Surrogate-model predictions

## silicon, N_i defect in the first coordination shell of one Zn atom in place of a host Si atom
surrogate HSE06 results
pair binding energy (Zn_Si(-1) + N_i(0) → Zn_Si–N_i(-1)): 1.57 eV